Crystal & Symmetry & System & Method & Defect formation enthalpy ΔH$_f$ [eV] \\
\hline
Al$_4$HfN$_5$ & #71 & neutral vacant hafnium site, hafnium-rich environment & ML-r2SCAN & 0.71 \\
Cr$_2$Pt$_9$In & #40 & neutral vacant chromium site, chromium-rich environment & ML-r2SCAN & 1.70 \\
Ta$_3$Ru$_2$ & #65 & neutral vacant ruthenium site, ruthenium-rich environment & ML-r2SCAN & 2.17 \\
Ga$_5$Ge$_3$ & #12 & neutral vacant gallium site, gallium-rich environment & ML-r2SCAN & 0.56 \\
AgNp2I5 & I4/mcm & neutral Ag vacancy, Ag-rich & ML-r²SCAN+rVV10 & 0.11 \\
Ag$_6$F$_5$ & #12 & neutral vacant silver site, silver-rich environment & ML-r2SCAN & 0.50 \\
BaP$_2$O$_6$ & #19 & neutral vacant oxygen site, oxygen-rich environment & ML-r²SCAN+rVV10 & 4.08 \\
YRuSi$_2$ & #71 & neutral vacant silicon site, silicon-rich environment & ML-r2SCAN & 2.53 \\
NaTl$_3$Se$_4$ & #13 & neutral vacant selenium site, selenium-rich environment & ML-r²SCAN+rVV10 & 0.64 \\
Fe$_2$PN$_3$ & #36 & neutral vacant nitrogen site, nitrogen-rich environment & ML-r2SCAN & 1.94 \\
InMo6Se6S2 & R-3 & neutral S vacancy, S-rich & ML-r²SCAN+rVV10 & 2.91 \\
TiSr$_3$N$_4$ & #194 & neutral vacant nitrogen site, nitrogen-rich environment & ML-r2SCAN & 0.04 \\
YZrTiInRh$_4$ & #148 & neutral vacant zirconium site, zirconium-rich environment & ML-r2SCAN & 2.80 \\
Hf5Ta3Nb10Sb8W2C12 & P-6m2 & neutral C vacancy, C-rich & ML-r2SCAN & 1.34 \\
MgPt$_2$Zn$_6$ & #12 & neutral vacant platinum site, platinum-rich environment & ML-r2SCAN & 2.06 \\
MnCo$_2$Sn$_3$ & #65 & neutral vacant cobalt site, cobalt-rich environment & ML-r2SCAN & 0.25 \\